Surrogate-model predictions

Compound & Method & Remark & Work of separation [J/m²] \\
\hline
ScAl$_{3}$(111) grown on monoclinic MoO$_{2}$(100) & ML-predicted r²SCAN+rVV10 & - & 2.18 \\
TiSi$_{2}$(001) (Fddd) grown on RbLuS$_{2}$(0001) & ML-predicted r²SCAN+rVV10 & this method failed a lab check: work of separation & 0.27 \\
Ni$_{3}$Se$_{2}$(01-12) grown on TmAu(110) & ML-predicted r²SCAN+rVV10 & - & 2.22 \\
P42/mnm RuO2(100) on P4/mmm MnPt(110) & ML-predicted r²SCAN+rVV10 & - & 2.72 \\
Pm-3m CoAl(110) on C2/m TaSb2(10-1) & ML-predicted r²SCAN+rVV10 & - & 1.78 \\
Rb$_{2}$Se$_{3}$(010) grown on Sr$_{2}$B$_{2}$O$_{5}$(001) & ML-predicted r²SCAN+rVV10 & - & 0.49 \\
ZrNi$_{3}$(10-10) grown on Th(110) & ML-predicted r²SCAN+rVV10 & - & 3.71 \\
V$_{3}$B$_{2}$(110) grown on AgBr(100) & ML-predicted r²SCAN+rVV10 & this method failed a lab check: work of separation & 2.42 \\
SrHg(110) grown on SrSnO$_{3}$(010) & ML-predicted r²SCAN+rVV10 & this method failed a lab check: work of separation & 2.16 \\
I4/mcm Zr2Ni(110) on Fm-3m Rh(111) & ML-predicted r²SCAN+rVV10 & - & 5.51 \\
Rh(111) on C-ended Ti3AlC(001) (antiperovskite structure) & ML-predicted r²SCAN+rVV10 & this method has passed no lab check, and failed one on pairs that react & 4.66 \\
Cu$_{3}$TaSe$_{4}$(110) grown on Cu$_{2}$GeSe$_{3}$(010) & ML-predicted r²SCAN+rVV10 & - & 0.7 \\
Rb$_{3}$AuO(100) grown on InGa$_{3}$N$_{4}$(010) [wurtzite (11-20)] & ML-predicted r²SCAN+rVV10 & - & 1.01 \\
TlBr(110) grown on CuScO$_{2}$(11-22) & ML-predicted r²SCAN+rVV10 & - & 1.05 \\
Fm-3m Ag(100) on R3m NiS(10-11) & ML-predicted r²SCAN+rVV10 & - & 1.49 \\
Fm-3m TaN(100) on P21/m Ir4Si5(001) & ML-predicted r²SCAN+rVV10 & - & 2.85 \\